Properties predicted by machine learning for known or invented materials (not calculations):

When β-AlIn0.25Ga0.75O3/β-AlIn0.5Ga0.5O3 on β-Al0.25Ga1.75O3(−201) is calculated with an ML model of a dielectric-dependent hybrid + spin-orbit coupling (remark: this method failed a lab check), the VBO (β-AlIn0.25Ga0.75O3 relative to β-AlIn0.5Ga0.5O3) is -0.3 eV.
We ran ML-r²SCAN on CsVW2ON4 (P-6c2) and found that its bulk modulus is 152 GPa.
We ran ML-r²SCAN on LiIr3S6 (Pnnm) and found that its estimated VBM–CBM gap is 0.7 eV.
When Ba10Ce3Zr5Ti2S30 (#14) is calculated with ML-r2SCAN+rVV10, the bulk modulus is 59 GPa.
We ran ML-r2SCAN+rVV10 on rubidium thallium cerium chloride (RbTlCeCl6) (#163) and found that its estimated VBM–CBM gap is 1.2 eV.
We ran ML-HSE on KBaY(BO3)2 (#160) and found that its estimated VBM–CBM gap is 5.6 eV.
When vanadium copper telluride (V2Cu3Te4) (#87) is calculated with ML-LDA, the bulk modulus is 68 GPa.
We ran ML-r2SCAN+rVV10 on Pt(001) on a ZnWO4(010) substrate (remark: this method failed a lab check) and found that its work of separation W_sep is 0.9 J m-2.
We ran an ML model of the study of adsorption in HSE06 (starting from r2SCAN's structures) on the (010) facet of MgLa4CeNb6O24 (#2) and found that its ΔE_H* (HSE06) is -0.9 eV.
We ran ML-r2SCAN with HSE06's shift on amorphous Ni54Y46 oxide (remark: a learned potential made the glass; this method failed a lab check) and found that its estimated optical band gap (Tauc) is 4.2 eV.
When the NaF(100) [Fm-3m]/Mg2SiO4(101) [Pnma] interface is calculated with ML-r2SCAN+rVV10 (remark: this method failed a lab check), the work of separation W_sep is 1.0 J m-2.
When an arsenic vacancy defect in tantalum osmium arsenide (TaOsAs) (#216) is calculated with ML-r2SCAN with HSE06 band edges (remark: further charges may be stable), the (0/-1) thermodynamic transition level above the valence band edge is 0.7 eV.